Formula; Space group; Case; Functional; Remark; Result
Hg1 K1 Sc1 Se3; Cmcm, orthorhombic; -; ML-DFT (r2SCAN); -; predicted band gap 1.62 eV
amorphous Sb7Ga5S77Te11; -; -; ML-r²SCAN+D3; a learned potential made the glass; formation energy -0.03 eV/atom
Ca2 In1 O6 Rh1; P21/c, monoclinic; (010) facet, from the bulk band edges; ML-hybrid DFT (HSE06); -; ionization potential 6.49 eV
Co1 Ta3; P4/mmm, tetragonal; -; ML-DFT (r2SCAN); -; bulk modulus 209 GPa
Ca3 Sn1; P63/m, hexagonal; (10-10) facet; ML-DFT (r2SCAN); -; work function 2.78 eV
amorphous Hf0.56Sr0.33Nb0.11O1.725; -; -; ML-r²SCAN with HSE06's shift; "a learned potential made the glass; this method failed a lab check"; predicted Tauc gap 4.82 eV
amorphous Al0.48La0.38Si0.14O1.57; -; -; an ML model of a learned potential; -; density 4.34 g/cm³
HfSi on AlGaN2(0001); -; -; ML-DFT (r2SCAN); -; interface energy 0.65 J/m²
Cd23 Th6; Fm-3m, cubic; Cd_Th + Th_Cd antisite pair, charge: 0; ML-DFT (r2SCAN); -; energy to exchange two nearby atoms 1.39 eV
elpasolite Cs2KLuF6; -; vacant K site; ML-r²SCAN with HSE06 band edges; further charges may be stable; transition level above valence band (0/-1) 2.21 eV
SnFeF4; Cmmm; at 300 K; ML-r²SCAN+U; -; isotopically pure lattice thermal conductivity 1.93 W/(m K)
Cs2 Li2 Np1 Se4; C2/m, monoclinic; -; ML-r²SCAN+rVV10; -; predicted band gap 1.18 eV